Estimated by a model fitted to DFT

[ML-predicted r2SCAN+rVV10] R32 Ni3S2 (10-11) with a Pm-3m VRh3 (100) overlayer: separation work = 3.31 J m-2
[ML-predicted r2SCAN+rVV10] Cmcm VB(001) on Pnma Ni2Ge(101): separation work = 4.62 J m-2
[ML-predicted r2SCAN+rVV10] Fm-3m Rh (100) with an I-43d Y2C3 (100) overlayer: separation work = 3.36 J m-2
[ML-predicted r2SCAN+rVV10] I4/mmm NbPd3(001) on Pnma Sb2Se3(100) (remark: this method failed a lab check: work of separation): separation work = 2.41 J m-2
[ML-predicted r2SCAN+rVV10] I4/mmm XeF2 (101) with an I41/amd Sn (101) overlayer (remark: this method failed a lab check: work of separation): separation work = 1.76 J m-2
[ML-predicted r2SCAN+rVV10] V (110)/GaPO4 (01−12) stack (remark: this method failed a lab check: a work of adhesion's change between two substrates): ideal work of separation (W_sep) = 2.43 J m-2
[ML-predicted r2SCAN+rVV10] Fm-3m TbN (100) with a C2/c BiO2 (11-1) overlayer: separation work = 2.17 J m-2
[ML-predicted r2SCAN+rVV10] P4/mmm MnPt (110) with a Fm-3m Co2FeAl (110) overlayer: separation work = 4.01 J m-2